According to ML-r2SCAN+rVV10, Ag6PaVTe8 (P-4m2) has a density of states effective mass of holes of 1.4 mₑ.
According to ML-r2SCAN+U, the thallium cadmium nickel fluoride Tl2CdNiF6 (I4_1/amd, No. 141) has a density of states effective mass of holes of 6 mₑ.
At the ML-r²SCAN level, Rh2Ge3S3 (R-3) shows a density of states effective mass of holes of 0.24 mₑ.
According to ML-r²SCAN, Na3Tl3NiWO11 (P-1) has a density of states effective mass of holes of 5 mₑ.
At the ML-r2SCAN+rVV10 level, AsClRaSr (R3m, No. 160) shows a density of states effective mass of holes of 9 mₑ.
According to ML-r2SCAN+rVV10, C3H4BN2Cl3 (P-1, No. 2) has a density of states effective mass of holes of 7 mₑ.
According to ML-r2SCAN+rVV10, the calcium magnesium lead selenide Ca2MgPbSe4 (P2/m, No. 10) has a density of states effective mass of holes of 0.6 mₑ.
According to ML-r²SCAN, K2YIO6 (Fm-3m) has a density of states effective mass of holes of 9 mₑ.
According to ML-r2SCAN+U, the cesium chromium niobium oxide CsCrNb2O7 (P2_1/c, No. 14) has a density of states effective mass of holes of 15 mₑ.
At the ML-r2SCAN+rVV10 level, Al2Se2IBr (Cm) shows a density of states effective mass of holes of 2.4 mₑ.
According to ML-r2SCAN+rVV10, C4H5CdClN2O3 (P21/c) has a density of states effective mass of holes of 8 mₑ.
According to ML-r²SCAN, the zinc tantalum molybdenum oxide ZnTa2MoO8 (Pnma, No. 62) has a density of states effective mass of holes of 6 mₑ.